Estimated by a model fitted to DFT

Sr$_2$GeSe$_4$(010) (Ama2)/Sr$_3$SiO(100) (Pnma) interface by estimated r²SCAN+rVV10 => work of separation 1.52 J m⁻²
SrMg(100) (Pm$\bar{3}$m)/Y$_6$WO$_{12}$(11$\bar{2}$0) (R$\bar{3}$) interface by estimated r²SCAN+rVV10 (remark: this method failed a lab check: work of separation) => work of separation 1.46 J m⁻²
ScAl$_3$(100) (Pm$\bar{3}$m)/ZrC(100) (Fm$\bar{3}$m) interface by estimated r²SCAN+rVV10 => work of separation 2.44 J m⁻²
Fm-3m PrN(100) on Fd-3m Bi2Sn2O7(110) by estimated r²SCAN+rVV10 => work of separation 1.23 J m⁻²